1. In0.1875Ga0.8125As0.3125Sb0.6875/In0.4375Al0.5625P0.625Sb0.375 heterostructure (substrate: GaAs(001)): ML-HSE06+SOC (remark: this method failed a lab check) valence band lineup (In0.1875Ga0.8125As0.3125Sb0.6875 measured from In0.4375Al0.5625P0.625Sb0.375) 0.69 eV
2. Mg0.5625Zn0.4375Se/In0.25Al0.25Ga0.5P0.5625Sb0.4375 heterostructure (substrate: InP(001)): ML-HSE06+SOC (remark: this method failed a lab check) valence band lineup (Zn0.4375Mg0.5625Se measured from In0.25Al0.25Ga0.5P0.5625Sb0.4375) -1.52 eV
3. AlSb0.6875As0.3125/MgTe0.125Se0.875 heterostructure (substrate: Si0.375Ge0.625(001)): ML-HSE06+SOC (remark: this method failed a lab check) valence band lineup (AlAs0.3125Sb0.6875 measured from MgSe0.875Te0.125) 1.85 eV
4. Al0.25Ga0.75As0.625P0.375/GaAs heterostructure (substrate: Ge(110)): ML-HSE06+SOC (remark: this method failed a lab check) valence band lineup (Al0.25Ga0.75As0.625P0.375 measured from GaAs) -0.27 eV
5. Ge/Sn0.03125Ge0.96875 heterostructure (substrate: Si0.5Ge0.5(001)): ML-HSE06+SOC (remark: this method failed a lab check) valence band lineup (Ge measured from Ge0.96875Sn0.03125) -0.07 eV
6. In0.0625Al0.9375As0.25Sb0.75/In0.25Al0.5625Ga0.1875As heterostructure (substrate: InP(110)): ML-HSE06+SOC (remark: this method failed a lab check) valence band lineup (In0.0625Al0.9375As0.25Sb0.75 measured from In0.25Al0.5625Ga0.1875As) 0.58 eV
7. GaSb0.3125As0.6875/AlSb heterostructure (substrate: GaSb(001)): ML-HSE06+SOC (remark: this method failed a lab check) valence band lineup (GaAs0.6875Sb0.3125 measured from AlSb) 0.31 eV
8. Cd0.625Zn0.375Se/AlSb0.5625As0.4375 heterostructure (substrate: GaAs(001)): ML-HSE06+SOC (remark: this method failed a lab check) valence band lineup (Zn0.375Cd0.625Se measured from AlAs0.4375Sb0.5625) -1.13 eV
9. Ga0.0625In0.9375As/AlAs heterostructure (substrate: InP(110)): ML-HSE06+SOC (remark: this method failed a lab check) valence band lineup (In0.9375Ga0.0625As measured from AlAs) 0.58 eV
10. GaAs0.5625Sb0.4375/InAs0.8125Sb0.1875 on GaSb(110): ML-HSE06+SOC (remark: this method failed a lab check) valence band lineup (GaAs0.5625Sb0.4375 measured from InAs0.8125Sb0.1875) 0.20 eV
11. Al0.5Ga0.5As0.5625P0.4375/GaAs heterostructure (substrate: GaAs(001)): ML-HSE06+SOC (remark: this method failed a lab check) valence band lineup (Al0.5Ga0.5As0.5625P0.4375 measured from GaAs) -0.43 eV
12. Al0.625Ga0.375As0.8125P0.1875/GaAs heterostructure (substrate: GaAs(110)): ML-HSE06+SOC (remark: this method failed a lab check) valence band lineup (Al0.625Ga0.375As0.8125P0.1875 measured from GaAs) -0.43 eV
13. InAs/In0.0625Al0.3125Ga0.625As0.125Sb0.875 heterostructure (substrate: GaSb(110)): ML-HSE06+SOC (remark: this method failed a lab check) valence band lineup (InAs measured from In0.0625Al0.3125Ga0.625As0.125Sb0.875) -0.45 eV
14. In0.1875Al0.8125P/GaAs0.8125Sb0.1875 on GaAs(001): ML-HSE06+SOC (remark: this method failed a lab check) valence band lineup (In0.1875Al0.8125P measured from GaAs0.8125Sb0.1875) -1.17 eV
15. Ge0.46875Si0.53125/Ga0.1875Al0.8125As heterostructure (substrate: GaAs(110)): ML-HSE06+SOC (remark: this method failed a lab check) valence band lineup (Si0.53125Ge0.46875 measured from Al0.8125Ga0.1875As) 0.72 eV
16. Al0.9375Ga0.0625As0.1875P0.8125/Al0.25Ga0.75Sb on GaP(110): ML-HSE06+SOC (remark: this method failed a lab check) valence band lineup (Al0.9375Ga0.0625As0.1875P0.8125 measured from Al0.25Ga0.75Sb) -2.06 eV
17. In0.1875Ga0.8125As0.6875Sb0.3125/Ge on InP(110): ML-HSE06+SOC (remark: this method failed a lab check) valence band lineup (In0.1875Ga0.8125As0.6875Sb0.3125 measured from Ge) -0.35 eV
18. MgSe0.125S0.875/ZnSe heterostructure (substrate: InP(001)): ML-HSE06+SOC (remark: this method failed a lab check) valence band lineup (MgS0.875Se0.125 measured from ZnSe) -1.36 eV
19. GaSb0.5As0.5/Al0.625In0.375As heterostructure (substrate: In0.125Al0.875Sb(001)): ML-HSE06+SOC (remark: this method failed a lab check) valence band lineup (GaAs0.5Sb0.5 measured from In0.375Al0.625As) 0.54 eV
20. Al0.5In0.5As/Al0.75In0.25As heterostructure (substrate: Ge(110)): ML-HSE06+SOC (remark: this method failed a lab check) valence band lineup (In0.5Al0.5As measured from In0.25Al0.75As) 0.22 eV
21. Al0.3125Ga0.6875As0.75Sb0.25/Al0.625In0.375As heterostructure (substrate: GaAs0.375Sb0.625(001)): ML-HSE06+SOC (remark: this method failed a lab check) valence band lineup (Al0.3125Ga0.6875As0.75Sb0.25 measured from In0.375Al0.625As) 0.45 eV
22. In0.6875Al0.3125As0.375P0.625/ZnTe0.6875S0.3125 heterostructure (substrate: Zn0.375Cd0.625Se(001)): ML-HSE06+SOC (remark: this method failed a lab check) valence band lineup (In0.6875Al0.3125As0.375P0.625 measured from ZnS0.3125Te0.6875) -0.12 eV
23. MgTe0.6875S0.3125/In0.5Al0.5As0.4375Sb0.5625 heterostructure (substrate: InAs0.3125P0.6875(110)): ML-HSE06+SOC (remark: this method failed a lab check) valence band lineup (MgS0.3125Te0.6875 measured from In0.5Al0.5As0.4375Sb0.5625) -1.23 eV
24. AlSb0.25N0.75/AlSb heterostructure (substrate: InP(001)): ML-HSE06+SOC (remark: this method failed a lab check) valence band lineup (AlN0.75Sb0.25 measured from AlSb) -0.95 eV